{"compound": "Ta (110) (Im-3m)/MgWO4 (010) (P2/c) stack", "method": "ML-r2SCAN+rVV10 with HSE06 band edges", "remark": "this method failed a lab check", "φBn [eV]": 0.4}
{"compound": "ordered InSb0.5As0.5(110) surface", "space_group": "I-42d", "method": "ML-r2SCAN+rVV10", "γ_surf [J/m^2]": 0.6}
{"compound": "K2Ca3Br8", "space_group": "C2/m", "method": "ML-r2SCAN+rVV10", "hole eff. mass [m_e]": 6}
{"compound": "La3Ag2PdAu", "space_group": "P3m1", "method": "ML-r2SCAN", "ΔEf [eV/atom]": -0.6}
{"compound": "BiTeCl(021) surface", "space_group": "Pmmn", "method": "ML-r2SCAN+rVV10", "VBM depth below vacuum [eV]": 5.9}
{"compound": "WAl2O6", "space_group": "C2/c", "system": "T = 300 K", "method": "ML-r2SCAN+rVV10", "isotopically pure κph [W/m·K]": 8}
{"compound": "amorphous Al50Sc39In11 oxide", "method": "ML-r2SCAN", "remark": "a learned potential made the glass", "estimated energy gap including band tails [eV]": 3.8}
{"compound": "Re", "space_group": "P63/mmc", "system": "dilute Hf solute", "method": "ML-r2SCAN", "solution energy referenced to the solute's elemental chemical potential [eV]": 0.3}
{"compound": "glassy lanthanum calcium oxide (Ca/(La+Ca) = 0.47)", "method": "ML-r2SCAN", "remark": "a learned potential made the glass", "static relative permittivity": 20}
{"compound": "SrScRh", "space_group": "P42/mmc", "method": "ML-r2SCAN+D4", "bulk modulus B0 [GPa]": 45}
{"compound": "ZnS", "space_group": "F-43m", "system": "Fe on Zn's site", "method": "ML-r2SCAN with HSE06 band edges", "remark": "further charges may be stable", "transition level ε(+1/0) measured from the VBM [eV]": 1.0}
{"compound": "Nb2MoO6", "space_group": "Pna21", "method": "ML-r2SCAN+rVV10", "shear modulus of elasticity [GPa]": 84}
{"compound": "In5H4N15F6", "space_group": "P21/m", "method": "ML-r2SCANh", "static εr": 8}
{"compound": "crystalline Pd/amorphous Al2O3 stack", "method": "ML-r2SCAN", "remark": "a learned potential made the glass; this method failed a lab check", "effective work function (EWF) [eV]": 5.3}
{"compound": "C21H17NO", "space_group": "P21", "method": "ML-r2SCAN", "clamped-ion permittivity ε∞ computed with the r2SCAN functional": 3.1}
{"compound": "ordered GeSb0.125As0.875", "space_group": "F-43m", "method": "ML-r2SCAN+rVV10", "αV/3 at 300 K [ppm/K]": 7}
{"compound": "NaAlSi2O6", "space_group": "C2/c", "method": "ML-r2SCAN", "optical permittivity ε_opt": 2.7}
{"compound": "MgPbIrO6", "space_group": "P-31c", "method": "ML-r2SCAN", "bulk modulus B0 [GPa]": 125}
{"compound": "Mg3In2GaSb5", "space_group": "Cc", "system": "interstitial Sb", "method": "ML-HSE06", "remark": "further charges may be stable", "transition level ε(+1/0) measured from the VBM [eV]": 0.5}
{"compound": "β-Al1.25In0.5Ga0.25O3–β-AlIn0.5Ga0.5O3 heterointerface grown on β-AlGaO3(−201)", "method": "an ML model of a dielectric-dependent hybrid + spin-orbit coupling", "remark": "this method failed a lab check", "electron barrier from β-Al1.25In0.5Ga0.25O3 into β-AlIn0.5Ga0.5O3 [eV]": -0.3}
{"compound": "In0.8125Ga0.1875As/In0.0625Al0.9375As on GaSb(001)", "method": "ML-HSE06 + spin-orbit coupling", "remark": "this method failed a lab check", "hole barrier from In0.8125Ga0.1875As into In0.0625Al0.9375As [eV]": 0.2}
{"compound": "AlAsP (P content 37.5%)–InAlP (In content 75%) heterointerface grown on AlAs0.5Sb0.5(001)", "method": "ML-HSE06 + spin-orbit coupling", "remark": "this method failed a lab check", "hole barrier from AlAs0.625P0.375 into In0.75Al0.25P [eV]": 0.1}
{"compound": "Ca2Zn2Ag", "space_group": "Immm", "method": "ML-r2SCAN", "ωp [eV]": 5.1}
{"compound": "PtSnO4", "space_group": "I41/amd", "system": "point defect Ni(i)", "method": "an ML model of the study of a defect (r2SCAN, against HSE06's band edges)", "remark": "further charges may be stable", "E_f(defect) at EF = (EV + EC)/2 for the most favorable chemical potentials [eV]": 1.9}